compound	theory	remark	electron barrier [eV]
V3Sn on top of AlP(001)	ML-r2SCAN with HSE06 band edges	this method failed a lab check	0.64
TiCr2 on top of ZnO(10-10)	ML-r2SCAN with HSE06 band edges	this method failed a lab check	-0.13
Zr5Ge3 on top of N-terminated diamond(110)	ML-r2SCAN with HSE06 band edges	this method failed a lab check	2.70
YB2 on N-terminated diamond(001)	ML-r2SCAN with HSE06 band edges	this method failed a lab check	3.37